Surrogate-model predictions

With ML-r2SCAN+rVV10, we obtain for Pd₄Se (001)/Pd (110) an ideal work of separation (W_sep) of 3.43 J/m2.

Calculations on LaS (100)/WSi₂ (001) with ML-r2SCAN+rVV10 yield an ideal work of separation (W_sep) of 1.99 J/m2.

With ML-r2SCAN+rVV10, we obtain for HfGe₂ (010)/Ti₃SiC₂ (0001) an ideal work of separation (W_sep) of 4.73 J/m2.

Calculations on Fm-3m Co(100) on Cmcm TiSi2(010) with ML-r2SCAN+rVV10 yield an ideal work of separation (W_sep) of 5.82 J/m2.

Calculations on Co₂FeGa (100)/A15 W (100) with ML-r2SCAN+rVV10 yield an ideal work of separation (W_sep) of 5.14 J/m2.

With ML-r2SCAN+rVV10, we obtain for Ag₂SeO₄ (001)/B₆P (0001) an ideal work of separation (W_sep) of 4.11 J/m2.

With ML-r2SCAN+rVV10, we obtain for Mg₂Ge (111)/YI₃ (0001) an ideal work of separation (W_sep) of 0.32 J/m2.

Calculations on Zr₉S₂ (001)/NdPdBi (100) with ML-r2SCAN+rVV10 (remark: this method failed a lab check: work of separation) yield an ideal work of separation (W_sep) of 2.59 J/m2.